Surrogate-model predictions

Formula	Method	Remark	Work of separation [J/m²]
cubic ScSb(100)/tetragonal CdSnAs2(100) stack	estimated r2SCAN+rVV10	this method failed a lab check: work of separation	0.7
Fm-3m YP(100) on Pm-3m TbHg(100)	estimated r2SCAN+rVV10	-	1.9